Estimated by a model fitted to DFT

1. MgBr2(0001)/MoO3(100) interface: estimated r2SCAN+rVV10 work of separation 0.17 J/m²